{"compound": "ordered SrSe0.5Te0.5", "space_group": "R-3m, no. 166", "method": "ML-r2SCAN+rVV10 and r2SCAN", "electron polaron binding [meV]": 36}
{"compound": "ferroelectric KDP (potassium dihydrogen phosphate)", "method": "ML-r2SCAN", "electron polaron binding [meV]": 206}
{"compound": "Cu2GaBSe4", "space_group": "I-4, no. 82", "method": "ML-r2SCAN", "electron polaron binding [meV]": 5}
{"compound": "Na3CuO", "space_group": "Pm-3m, no. 221", "method": "ML-r2SCAN+rVV10 and r2SCAN", "electron polaron binding [meV]": 56}
{"compound": "La3GdO6", "space_group": "Cmc21", "method": "ML-r2SCAN", "electron polaron binding [meV]": 207}
{"compound": "CaSiSeO6", "space_group": "P312, no. 149", "method": "ML-r2SCAN", "electron polaron binding [meV]": 184}
{"compound": "Y2O2(SO4)", "space_group": "I41/acd", "method": "ML-r2SCAN", "electron polaron binding [meV]": 228}
{"compound": "lanthanum oxysulfate (La2O2(SO4))", "space_group": "I41/acd, no. 142", "method": "ML-r2SCAN", "electron polaron binding [meV]": 268}
{"compound": "Ba10Ca2Ag6Te15", "space_group": "Pm, no. 6", "method": "ML-r2SCAN+rVV10 and r2SCAN", "electron polaron binding [meV]": 26}
{"compound": "Mg4Nb2WO12", "space_group": "R3m, no. 160", "method": "ML-r2SCAN", "electron polaron binding [meV]": 326}
{"compound": "Ta2NbO7F", "space_group": "Cm, no. 8", "method": "ML-r2SCAN", "electron polaron binding [meV]": 201}
{"compound": "Mg8FeSi16Sn7O48", "space_group": "P42/m, no. 84", "method": "ML-r2SCAN", "electron polaron binding [meV]": 220}
{"compound": "CsLuCr2O8", "space_group": "P-3m1", "method": "ML-r2SCAN", "electron polaron binding [meV]": 230}
{"compound": "Ag2CdSiTe3Se", "space_group": "C2221, no. 20", "method": "ML-r2SCAN+rVV10 and r2SCAN", "electron polaron binding [meV]": 4}
{"compound": "CsIn5Te8", "space_group": "P2, no. 3", "method": "ML-r2SCAN+rVV10 and r2SCAN", "electron polaron binding [meV]": 9}
{"compound": "RbIn4As2P17", "space_group": "I41/acd, no. 142", "method": "ML-r2SCAN+rVV10 and r2SCAN", "electron polaron binding [meV]": 13}
{"compound": "NiMg2CrN4", "space_group": "P1, no. 1", "method": "ML-r2SCAN", "electron polaron binding [meV]": 64}
{"compound": "TiBe6Pd3Br20", "space_group": "R3m, no. 160", "method": "ML-r2SCAN+rVV10 and r2SCAN", "electron polaron binding [meV]": 81}
{"compound": "ordered Mg0.5Cd0.5S", "space_group": "Pmc21, no. 26", "method": "ML-r2SCAN+rVV10 and r2SCAN", "electron polaron binding [meV]": 33}
{"compound": "Rb3GaSb2", "space_group": "Ibam, no. 72", "method": "ML-r2SCAN+rVV10 and r2SCAN", "electron polaron binding [meV]": 15}
{"compound": "AgGeSiP3", "space_group": "Cc", "method": "ML-r2SCAN+rVV10 and r2SCAN", "electron polaron binding [meV]": 3}
{"compound": "K2LiAsO4", "space_group": "Cmc21, no. 36", "method": "ML-r2SCAN", "electron polaron binding [meV]": 155}
{"compound": "SrMg2CrN4", "space_group": "Pmn21, no. 31", "method": "ML-r2SCAN", "electron polaron binding [meV]": 188}
{"compound": "Sr2Rh(BO3)2Cl", "space_group": "P21/m, no. 11", "method": "ML-r2SCAN", "electron polaron binding [meV]": 233}
{"compound": "TiWFe4Al2", "space_group": "P4/mmm, no. 123", "method": "ML-r2SCAN", "electron polaron binding [meV]": 14}
{"compound": "MgZnAs2O7", "space_group": "P21/c, no. 14", "method": "ML-r2SCAN", "electron polaron binding [meV]": 124}
{"compound": "BaSc2(P2O7)2", "space_group": "P-1, no. 2", "method": "ML-r2SCAN", "electron polaron binding [meV]": 403}
{"compound": "Zn3Al2Se6", "space_group": "R3, no. 146", "method": "ML-r2SCAN+rVV10 and r2SCAN", "electron polaron binding [meV]": 15}
{"compound": "BiGaCl6", "space_group": "Cm", "method": "ML-r2SCAN+rVV10 and r2SCAN", "electron polaron binding [meV]": 114}
{"compound": "CaAgSF", "space_group": "P4/nmm, no. 129", "method": "ML-r2SCAN", "electron polaron binding [meV]": 70}
{"compound": "ordered Mg0.75Cd0.25Se", "space_group": "P-43m, no. 215", "method": "ML-r2SCAN+rVV10 and r2SCAN", "electron polaron binding [meV]": 25}
{"compound": "Ra2Zn2As2O", "space_group": "C2/m, no. 12", "method": "ML-r2SCAN", "electron polaron binding [meV]": 22}